Machine-learning estimates, not calculations

Compound; Symmetry; Case; Method; Remark; Ε(-6/-8) − E_V [eV]
monoclinic HfO2; P21/c; complex of an O atom occupying a Hf site and a V_Hf vacancy; ML-predicted HSE06; shallow levels aren't counted; 4.92